Surrogate-model predictions

| Formula | Theory | Remark | Work of interfacial separation [J/m2] |
|---|---|---|---|
| orthorhombic Y3TaO7(010) with a tetragonal Ir3Si(001) overlayer | ML-estimated r2SCAN+rVV10 | this method failed a lab check: work of separation | 1.64 |
| tetragonal CuGaS2(103) with a tetragonal FePt(101) overlayer | ML-estimated r2SCAN+rVV10 | this method failed a lab check: work of separation | 1.95 |